Approximate values from a learned model for possibly hypothetical materials (not simulated directly):

We ran ML-r2SCAN+U on TaScFeO₅ (space group Pbca, #61) and found that its average electron effective mass is 3.8 m0.

When the hexagonal Si₃N₄(0001)/hexagonal Si₃N₄(101̄0) interface is calculated with ML-r2SCAN+rVV10 (remark: this method failed a lab check), the work of separation W_sep is 4.01 J/m^2.

When CoSrLiF₆ (space group P2₁/c, #14) is calculated with ML-r2SCAN+U and HSE06, the ε(0) is 8.0.

We ran ML-r²SCAN on Rh₂Yb (space group P6₃/mmc, #194) and found that its shear modulus μ is 56 GPa.